Crystal & Space group & System & Functional & Remark & Result \\
\hline
Cu6Zn3As4S12 & R3 & Cl on S's site & ML-DFT-HSE06 & further charges may be stable & trap level Et − Ev (0/-1) 0.83 eV \\
interface of BaHf0.5Ge0.5O3 with Ba0.5Pb0.5Sn0.5Ti0.5O3, (001) orientation, at the in-plane lattice constant of PbHf0.75Sn0.25O3 & - & - & an ML model of a dielectric-dependent hybrid + spin-orbit coupling & this method failed a lab check & VBO (BaHf0.5Ge0.5O3 − Ba0.5Pb0.5Sn0.5Ti0.5O3) -0.58 eV \\
La2SiO5 & P2_1/c & hafnium at the lanthanum position & ML-r²SCAN with HSE06 band edges & further charges may be stable & trap level Et − Ev (+1/0) 5.45 eV \\
K2CaYbBi2 & P-4m2 & temperature: 300 & ML-r²SCAN+rVV10 & - & r2SCAN-BTE orientationally averaged lattice thermal conductivity at 300 K in the isotopically pure limit 1.57 W/(m·K) \\